| Formula | Method | Remark | Hole barrier [eV] |
|---|---|---|---|
| ZrNi2Ga/Si(111), with As segregation | ML-r²SCAN with HSE06 band edges | this method failed a lab check | 0.81 |
| CoSi2/N-terminated diamond(111) | ML-r²SCAN with HSE06 band edges | this method failed a lab check | 4.08 |